Estimates, from a fitted model

# ML-estimated stiffness coefficient C11 [gigapascals]; ML-estimated Debye temperature [K]; ML-estimated thermal conductivity [W m⁻¹ K⁻¹]; ML-estimated melting point [K]
DyNiBS 216 394 14.2 1700
Mg1.96Si0.04Sn 83 344 4.98 1000
Cu0.25Zn0.75O 194 385 8.8 1700
Rb6RuO5 52 202 1.19 1000
MoSe1.38S0.62 203 274 23.9 1500
CsMg0.19W1.81O6 (Fd-3m) 194 292 1.69 1300
Co0.37Pt0.63 373 306 56 1800
Sr3Zn2Fe2Se2O5 158 318 2.43 1700
K7Fe3F16 63 330 2.38 1000
RbHgBr3 34.1 127 0.382 610
Ni0.2Co0.8 286 454 119 1700
Mg2.76V0.24N2 219 697 6.1 1900
OsAg4Se4 62 152 0.65 970
Al0.8Co6.27Rh0.05W0.88 (Pm-3m) 271 455 22.1 1600
Ca3Al2(SeO4)3 (No. 230) 188 514 2.96 1400
EuTi0.89Nb0.11O3 310 518 3.12 2100